Estimates from a network trained on simulations for possibly hypothetical materials (not first-principles results)

* ZrGe2 on Ge(110): ML-DFT (r2SCAN) interface energy 1.03 J/m²
* bilayer Li2WS4: ML-r2SCAN+rVV10 (remark: this method failed a lab check) work of separation 0.179 J/m²
* Al0.0625Ga0.9375P/In0.3125Al0.375Ga0.3125As on AlAs0.375P0.625(001): ML-HSE06 with spin–orbit coupling (remark: this method failed a lab check) hole barrier from the first layer into the second -0.47 eV
* Ni(OH)2 bilayer: ML-r2SCAN+rVV10 (remark: this method failed a lab check) work of separation 0.643 J/m²
* interface of β-Al0.75In0.5Ga0.75O3 with β-AlIn0.5Ga0.5O3, strained to β-Al0.5Ga1.5O3 (001): an ML model of a dielectric-dependent hybrid with spin–orbit coupling (remark: this method failed a lab check) hole barrier from the first layer into the second 0.07 eV
* holmium oxybromide(100) (Pmmn): ML-RPBE adsorption energy of CO by RPBE -0.04 eV
* Au2Pb on O-terminated diamond(001): ML-r2SCAN with HSE06 band edges (remark: this method failed a lab check) electron barrier 2.48 eV
* Ba3CaCu4Te2Se6 (P-42m): ML-r2SCAN+U+rVV10 bulk modulus 49.0 GPa
* Pd12CoAl6Hf2(101) (P1): ML-DFT (r2SCAN) surface energy 1.74 J/m2
* BiPbAu2(110) (P4mm): ML-DFT (PBEsol) surface energy 0.51 J/m2
* Sm2Ba3O5F2 (I4/mmm): ML-DFT (r2SCAN) shear modulus 36.9 GPa
* In2AsP covered by Nb0.5Y0.5O1.71N0.19: ML-r2SCAN with hybrid band edges (remark: a learned potential made the glass; this method failed a lab check) electron barrier 1.96 eV
* Cu2Na3SbO6 (C2/m): ML-hybrid DFT (HSE06) estimated band gap 3.76 eV
* H34C31N6 (P4/nmm): ML-r2SCAN, quasi-harmonic to first order mean linear thermal expansion at 300 K by r2SCAN 24.4 10⁻⁶/K
* Co4Ni3 (Ia-3d): ML-DFT (r2SCAN) estimated band gap 0.00 eV
* MoSe2 monolayer in contact with IrTe2: ML-r2SCAN+rVV10 with HSE06 band edges (remark: this method failed a lab check) electron barrier 0.98 eV
* LaRbSe4(221) (P4/nbm), from the bulk band edges: ML-hybrid DFT (HSE06) ionization energy 4.46 eV
* NbK7Se6 (R3): ML-hybrid DFT (HSE06) electronic permittivity 3.63
* Sc2Zr2Rh3 (R-3m): ML-PBEsol with spin–orbit coupling phonon-limited resistivity at 300 K 16.8 μΩ cm
* interface of BaTiO3 with Ba0.5Ca0.5TiO3, strained to La0.5Y0.5Al0.25Lu0.75O3 (001): an ML model of a dielectric-dependent hybrid with spin–orbit coupling (remark: this method failed a lab check) hole barrier from the first layer into the second 0.09 eV
* TaLiO2 (P6_3/mmc), W dopant on an O site (WO), growth conditions most conducive to defect formation: ML-r2SCAN with HSE06 band edges (remark: further charges may be stable) formation energy with Fermi level in mid gap 5.80 eV
* interface between Zr5Si3 and SiGe (100): ML-DFT (r2SCAN) interface energy 0.78 J/m²
* manganese monosilicide (P6_3/mmc): ML-DFT (r2SCAN) plasma frequency 4.82 eV
* cubic TaC (100) grown on orthorhombic CaZrO3 (010), coincidence cell 2: ML-r2SCAN+rVV10 (remark: this method failed a lab check) work of separation 1.88 J/m²